crystal, space group, method, remark, result
HfLi2SO6, R3, ML-HSE, without LO-TO splitting, highest zone-center phonon frequency 966 cm⁻¹
K2Pt3PaSe6, Fmmm, ML-HSE, -, predicted band gap 1.4 eV
"(Dy,Te)O_x-inserted amorphous SiO2/HfO2 (inserted cations: 50% Dy, 50% Te)", -, ML-r²SCAN, a learned potential made the glass; this method failed a lab check; the HfO2 is largely crystalline, threshold shift -0.48 V
orthorhombic LaRh(010) deposited on cubic Ca3SnO(110), -, ML-r2SCAN+rVV10 with HSE06 band edges, this method failed a lab check, electron barrier 0.5 eV
Fe6Hf2B, Fm-3m, ML-r²SCAN, -, formation energy -0.1 eV per atom
InLaS2, R-3m, ML-HSE, -, predicted band gap 1.9 eV
TiTe2O8, P-1, ML-r²SCAN, -, predicted band gap 2.3 eV
amorphous Si73Te27, -, ML-r2SCAN+D3, a learned potential made the glass, predicted gap without tail states 1.4 eV